Rough figures, taken from calculations and perturbed at random

Crystal  Space group  System  Theory  Remark  Ε(-3/-4) measured down from the conduction band edge [eV]
monoclinic HfO2  P21/c  S_O-W_Hf pair  approximate HSE06  some electrons of S_O–W_Hf(-3) may be the host's own; some electrons of S_O–W_Hf(-4) may be the host's own; a level of S_O–W_Hf may be missing  0.28